Machine-learned estimates follow: all values approximate what the named method would give, and none is a calculation or measurement. Some random noise has been added.

The estimated HSE06 data give the neutral-state binding energy for Mn substituting for Al paired with the Al vacancy at nearest-neighbour distance in LaAlO3 (R-3c) as about 1.0 eV.
Evaluating the pair binding strength (energy by which the neutral pair lies below its separate neutral constituents) for a single Ta interstitial and one Cr atom in an interstitial position side by side in β-Ga2O3 with estimated HSE06 gives 0.0 eV.
The predicted pairwise binding energy for the nearest-neighbour pair of Cu at an interstitial site and Mo on the Cd sublattice in CdTe (F-43m) (remark: all defects neutral), using estimated HSE06, is 0.6 eV.
Note on a defect pair in LaAlO3 (R-3c) with substitutional As on the O site next to C at an interstitial site (remark: all defects neutral): binding energy with estimated HSE06 is 2.6 eV.
Estimated HSE06 predicts the binding energy (drop in energy from two distant neutral defects to one neutral pair) for an interstitial Fe atom as a nearest neighbour of As occupying one O site in HfZrO4 (Pc) to be about 2.98 eV.
